Surrogate-model predictions

- VRh3(100) [Pm-3m]/NaN3(11-20) [R-3m] interface: ML-predicted r2SCAN+rVV10 (remark: this method failed a lab check: work of separation) work of separation W_sep 1.16 J m⁻²
- Pd2Ge(11-21) [P-62m]/YPd3(111) [Pm-3m] interface: ML-predicted r2SCAN+rVV10 work of separation W_sep 3.02 J m⁻²
- Gd2BiO2(103) [I4/mmm]/Sr2PdO3(001) [Immm] interface: ML-predicted r2SCAN+rVV10 (remark: this method failed a lab check: work of separation) work of separation W_sep 0.96 J m⁻²
- Fm-3m NaBr(100) on I4/mcm TlInTe2(110): ML-predicted r2SCAN+rVV10 work of separation W_sep 0.24 J m⁻²
- R-3 MgTiO3(0001) on P3121 AlPO4(0001): ML-predicted r2SCAN+rVV10 work of separation W_sep 2.67 J m⁻²
- Pm-3m Ni3Si(110) on Pm-3m TiRu(110): ML-predicted r2SCAN+rVV10 work of separation W_sep 4.95 J m⁻²
- BaMg2Bi2(10-11) [P-3m1]/ZnSe(110) [F-43m] interface: ML-predicted r2SCAN+rVV10 work of separation W_sep 0.48 J m⁻²
- TaN(100) [Fm-3m]/Na3OCl(100) [Pm-3m] interface: ML-predicted r2SCAN+rVV10 (remark: this method failed a lab check: work of separation) work of separation W_sep 2.06 J m⁻²
- InP(110) [F-43m]/Ca2Ta2O7(110) [Fd-3m] interface: ML-predicted r2SCAN+rVV10 work of separation W_sep 0.44 J m⁻²
- Co(10-10) [P63/mmc]/ThP(100) [Fm-3m] interface: ML-predicted r2SCAN+rVV10 work of separation W_sep 3.16 J m⁻²
- Pt(111) [Fm-3m]/LiGa(111) [Fd-3m] interface: ML-predicted r2SCAN+rVV10 work of separation W_sep 2.78 J m⁻²
- Nb2B3(111) [Cmcm]/MoSi2(001) [I4/mmm] interface: ML-predicted r2SCAN+rVV10 work of separation W_sep 3.39 J m⁻²